Surrogate-model predictions

[ML-estimated HSE06] monoclinic Ga2O3, B on Ga's site next to C on O's site: complex binding energy, B_Ga(0) + C_O(+4) → B_Ga–C_O(+4) = 1.54 eV
[ML-predicted HSE06] 4H-SiC, In_C-Mg_Si pair: binding energy (Fermi level at the conduction band's bottom) = -0.97 eV